Output of a DFT surrogate for real and hypothetical materials (not calculations)

Calculations on CoCu₃S₄ (102) [P4/mmm, tetragonal] with ML-r²SCAN yield a surface energy γ of 0.49 J m-2.
With ML-r2SCAN+rVV10, we obtain for potassium lanthanum sulfide (10-14) [R-3m, rhombohedral] a surface energy γ of 0.50 J m-2.